Approximate values from a learned model (not simulated directly).

Q: What does ML-r2SCAN+U shifted to the HSE06 gap give for monoclinic CrVF₄ [C2]?
A: The long-wavelength refractive-index anisotropy is 0.082.